Output of a DFT surrogate for possibly hypothetical materials (not simulated directly).

We ran ML-r²SCAN on the B4CeMo4 (110) surface (P4_2/n, No. 86) and found that its work function is 2.70 eV.
When a neutral Se vacancy in PtSe2 (P-3m1) (Se-rich) is calculated with ML-r2SCAN+rVV10, the formation energy is 2.10 eV.